Machine-learning estimates, not calculations

| compound | functional | ideal work of separation [J/m²] |
|---|---|---|
| cubic CoSi₂(110) covered by cubic TiRu(100) | surrogate r2SCAN+rVV10 | 4.5 |